ML-r2SCAN+rVV10 gives amorphous La93Zr7 oxide (remark: a learned potential made the glass) a volumetric mass density of 6.17 g/cm³.
ML-r2SCAN+rVV10 gives Ta21.4Hf4.2Si4.2O70.2 glass (remark: a learned potential made the glass) a volumetric mass density of 6.98 g/cm³.
ML-r2SCAN+rVV10 predicts that amorphous Ag78B22 oxynitride with 40% N (remark: a learned potential made the glass) has a volumetric mass density of 6.62 g/cm³.
ML-r2SCAN+rVV10 predicts that Sn22.9Zn10W2.9O64.3 glass (remark: a learned potential made the glass) has a volumetric mass density of 6.46 g/cm³.
ML-r2SCAN+rVV10 gives germanium-silicon-selenium glass (41 at.% Ge, 27 at.% Si and 32 at.% Se) (remark: a learned potential made the glass) a volumetric mass density of 4.24 g/cm³.
ML-r2SCAN+rVV10 predicts that Ti29.4Sc4.8O65.9 glass (remark: a learned potential made the glass) has a volumetric mass density of 3.93 g/cm³.
ML-DFT (r2SCAN) predicts that iron-niobium-phosphorus glass (56 at.% Fe, 18 at.% Nb and 26 at.% P) (remark: a learned potential made the glass) has a volumetric mass density of 7.19 g/cm³.
ML-r2SCAN+rVV10 gives Ta20.4Ti9.6O70.1 glass (remark: a learned potential made the glass) a volumetric mass density of 6.63 g/cm³.
ML-r2SCAN+rVV10 predicts that Zr15.4Ti14Sc4.8O65.9 glass (remark: a learned potential made the glass) has a volumetric mass density of 4.68 g/cm³.
ML-r2SCAN+rVV10 gives gallium-germanium-tellurium-selenium glass (11 at.% Ga, 31 at.% Ge, 22 at.% Te and 36 at.% Se) (remark: a learned potential made the glass) a volumetric mass density of 4.94 g/cm³.
ML-r2SCAN+rVV10 gives Al21.7Ca14.2Si5.8O58.3 glass (remark: a learned potential made the glass) a volumetric mass density of 2.89 g/cm³.
ML-r2SCAN+rVV10 predicts that Zn18.4W12.1Ti5O64.5 glass (remark: a learned potential made the glass) has a volumetric mass density of 5.75 g/cm³.
ML-r2SCAN+rVV10 gives indium-antimony-selenium-sulfur glass (10 at.% In, 49 at.% Sb, 7 at.% Se and 34 at.% S) (remark: a learned potential made the glass) a volumetric mass density of 5.11 g/cm³.
ML-r2SCAN+rVV10 predicts that Zr22.5Bi7.6Te4.5O65.4 glass (remark: a learned potential made the glass) has a volumetric mass density of 6.11 g/cm³.
ML-DFT (r2SCAN) predicts that cobalt-zirconium-molybdenum-carbon glass (77 at.% Co, 12 at.% Zr, 5 at.% Mo and 6 at.% C) (remark: a learned potential made the glass) has a volumetric mass density of 8.46 g/cm³.
ML-r2SCAN+rVV10 gives gallium-germanium-tellurium glass (9 at.% Ga, 9 at.% Ge and 82 at.% Te) (remark: a learned potential made the glass) a volumetric mass density of 5.51 g/cm³.